* LiAl4Ag3Te8 (space group P1), (110) surface: ML-DFT-r2SCAN ionization potential (IP) 5.59 eV
* HgAl2SnAs4(102) (space group I-42m): ML-DFT-r2SCAN ionization potential (IP) 5.29 eV
* Rb2S3(110) (space group Cmc21): ML-r2SCAN+rVV10 ionization potential (IP) 3.75 eV
* Ba2InUS6(110) (space group Pmn21): ML-r2SCAN+rVV10 ionization potential (IP) 5.11 eV
* BAg(SeO4)2(001) (space group C2/m): ML-DFT-r2SCAN ionization potential (IP) 6.23 eV
* La14Zr12O45(0001) (space group P-3): ML-DFT-r2SCAN ionization potential (IP) 5.49 eV
* Al3O5H (space group C2/c), (10-1) surface: ML-DFT-r2SCAN ionization potential (IP) 6.57 eV
* Ba9Pb16Sn6Ti2O25Se2S14(010) (space group Fmm2): ML-DFT-r2SCAN ionization potential (IP) 4.52 eV
* BiOF (space group P4/nmm), (101) surface: ML-DFT-r2SCAN ionization potential (IP) 6.25 eV
* CaCO3(10-10) (space group P63/mmc): ML-DFT-r2SCAN ionization potential (IP) 5.80 eV
* HAlO2(010) (space group Pna21): ML-DFT-r2SCAN ionization potential (IP) 7.41 eV
* CuScS2 (space group P3m1), (11-21) surface: ML-DFT-r2SCAN ionization potential (IP) 5.13 eV
* RbNa2VO4(101) (space group I-42m): ML-DFT-r2SCAN ionization potential (IP) 4.71 eV
* BaMn2Sb2(100) (space group Pnna): ML-r2SCAN+rVV10 ionization potential (IP) 3.80 eV
* Li8FeO6(011) (space group P-1): ML-r2SCAN+U+rVV10 ionization potential (IP) 4.10 eV
* Rb4BaBr6(0001) (space group R-3c): ML-DFT-r2SCAN ionization potential (IP) 6.08 eV